Predictions of a model fitted to DFT for known or invented materials (not first-principles results)

According to ML-r²SCAN+rVV10, the Ta (110)/HfC (001) interface (remark: this method failed a lab check) has a contact angle of 78 °.
According to ML-r²SCAN+rVV10, the Cu3Au (111)/LiTaO3 (10−10) interface (remark: this method failed a lab check) has a contact angle of 119 °.
According to ML-r²SCAN+rVV10, the CoAl (110)/Si-terminated La2SiO5 (010) interface (remark: this method failed a lab check) has a contact angle of 129 °.
At the ML-r²SCAN+rVV10 level, the Co (0001)/MoO2 (−101) interface (remark: this method failed a lab check) shows a contact angle of 105 °.
At the ML-r²SCAN+rVV10 level, the In (101)/Ru-terminated RuSi (111) interface (remark: this method failed a lab check) shows a contact angle of 0 °.
At the ML-r²SCAN+rVV10 level, the TiN (001)/Ni2Si (101) interface (remark: this method failed a lab check) shows a contact angle of 78 °.
According to ML-r²SCAN+rVV10, the Pd (111)/rock salt-structured TaN (001) interface (remark: this method failed a lab check) has a contact angle of 7 °.
According to ML-r²SCAN+rVV10, the Au (001)/C-terminated Ti3AlC (111) interface (remark: this method failed a lab check) has a contact angle of 10 °.
At the ML-r²SCAN+rVV10 level, Ni(001) on N-ended Ta2N(0001) (ε-Fe2N structure) (remark: this method failed a lab check) shows a contact angle of 86 °.
At the ML-r²SCAN+rVV10 level, the Ba (110)/Ca-terminated CaTiO3 (010) interface (remark: this method failed a lab check) shows a contact angle of 0 °.
According to ML-r²SCAN+rVV10, Ag(001) on SrF2(110) (fluorite structure) (remark: this method failed a lab check) has a contact angle of 132 °.
According to ML-r²SCAN+rVV10, the Ta (110)/NiSi2 (110) interface (remark: this method failed a lab check) has a contact angle of 61 °.
At the ML-r²SCAN+rVV10 level, the CuZn (110)/MoO2 (100) interface (remark: this method failed a lab check) shows a contact angle of 103 °.
At the ML-r²SCAN+rVV10 level, the Fe (110)/CoSi2 (111) interface (remark: this method failed a lab check) shows a contact angle of 64 °.
According to ML-r²SCAN+rVV10, the Sr (111)/Al-terminated V2AlC (0001) interface (remark: this method failed a lab check) has a contact angle of 0 °.
According to ML-r²SCAN+rVV10, the Co (0001)/TiSi-terminated Ti5Si3 (10−11) interface (remark: this method failed a lab check) has a contact angle of 60 °.
At the ML-r²SCAN+rVV10 level, the W (110)/MgWO4 (−111) interface (remark: this method failed a lab check) shows a contact angle of 125 °.
According to ML-r²SCAN+rVV10, the In (101)/KBr (110) interface (remark: this method failed a lab check) has a contact angle of 116 °.
According to ML-r²SCAN+rVV10, the Re (0001)/OsO2 (110) interface (remark: this method failed a lab check) has a contact angle of 95 °.
According to ML-r²SCAN+rVV10, Au(111) on CaZrO3(001) (orthorhombic perovskite structure) (remark: this method failed a lab check) has a contact angle of 108 °.
At the ML-r²SCAN+rVV10 level, the Rh (111)/N-terminated Ta2N (0001) interface (remark: this method failed a lab check) shows a contact angle of 87 °.
According to ML-r²SCAN+rVV10, Cu3Au(111) on ScB2(10−11) (aluminium diboride structure) (remark: this method failed a lab check) has a contact angle of 40 °.
According to ML-r²SCAN+rVV10, the RuAl (110)/MoSi2 (110) interface (remark: this method failed a lab check) has a contact angle of 51 °.
According to ML-r²SCAN+rVV10, La(111) on W5Si3(101) (W5Si3 structure) (remark: this method failed a lab check) has a contact angle of 0 °.